These calculated values have been blurred a little, so none is exact.

Here the E(dopant in Al₀.₅Ga₀.₅As) − E(dopant in GaAs) for cadmium substituted for aluminum or gallium at the interface between Al₀.₅Ga₀.₅As and the GaAs(001) substrate (1.56×10¹⁴ per cm²) is given by approximate HSE06 as about 0.00 eV.
Within the approximate r²SCAN approximation, the E(-2/-3) - E_VBM for the (V_Sn + F_O) complex in cassiterite (SnO₂) (remark: F_O–v_Sn can rearrange into a lower defect) takes the value about 1.27 eV.
The approximate HSE06 binding energy (isolated defects minus complex) for neutral defects for the (V_O + Ti_Hf) complex in baddeleyite-type HfO₂ is 0.9 eV.
Entry for vacancy-mediated aluminum diffusion on the platinum sublattice in fcc Pt: approximate r²SCAN vacancy formation energy = about 0.62 eV.
In approximate HSE06, the migration energy in the (0 0 1) plane associated with vacancy-mediated nitrogen diffusion on the silicon sublattice in 4H-SiC (doubly negative, unpaired electrons: 1) is about 6.15 eV.
The approximate HSE06 functional places the E(solute at interface) − E(solute in bulk In₀.₂₅Ga₀.₇₅As) for H_i at the In₀.₂₅Ga₀.₇₅As/GaAs(001) heterointerface (1.56×10¹⁴ per cm²) at about 0.0 eV.
Note on tetragonal zirconium silicate (100)/cubic beryllium sulfide (111)B: work of separation W_sep with approximate r2SCAN+rVV10 is about 1.08 J/m2.
This section concerns F_i at the In₀.₅Ga₀.₅P/GaAs(001) heterointerface (1.56×10¹⁴ per cm²), whose E(solute at interface) − E(solute in bulk In₀.₅Ga₀.₅P) in approximate r²SCAN is about -0.24 eV.
Entry for beryllium substituted for aluminum or gallium at the interface between Al₀.₂₅Ga₀.₇₅As and the GaAs(001) substrate (0.78×10¹⁴ per cm²): approximate r²SCAN E(solute at interface) − E(solute in bulk GaAs) = about 0.01 eV.
The E(-2/-3) - E_VBM obtained with approximate r²SCAN for the (Ti_Hf + Ca_Hf) complex in monoclinic HfO₂ (No. 14) is 4.31 eV.
The value we adopt for the approximate r²SCAN E_seg at the most stable site of scandium in copper at 850 K is -1.11 eV.
Q: What is the approximate r²SCAN per-defect segregation energy for a (21-30) GB in Ru with C substituting for Ru at the site of large Voronoi volume? A: 0.78 eV.
Evaluating the change in the band offsets of In₀.₂₅Ga₀.₇₅As relative to GaAs for Sc in place of Ga or In at the interface of In0.25Ga0.75As on GaAs(001) (1.56×10¹⁴ per cm²) with approximate r²SCAN gives about 0.03 eV.
We report the approximate r2SCAN with HSE06 band edges hole barrier height for a Sc₃Si₅/aluminum nitride (000-1) stack (remark: this method failed its lab check) as about 3.9 eV.
In the case of W on Hf's site in HfO2 (Pca21) (remark: some electrons of W_Hf(-4) may be the host's own), the metastable E_CBM - E(-4/-5) from approximate HSE06 is 0.9 eV.
We consider indium substituted for silicon at site 1 (next to 2 Ge and 2 Si) in atomic plane 3 of wide sample 1 of an amorphous Ti₀.₅₀(Si,Ge)0.50 contact on Si₀.₅Ge₀.₅, for which the approximate r2SCAN (VASP, relaxed, k points: 4) E_seg (bulk → site) is -0.48 eV.
This section concerns the (V_S + Ta_W) complex in tungstenite (WS₂) (No. 194), whose binding energy (isolated defects minus complex) for neutral defects in approximate HSE06 is about 0.37 eV.
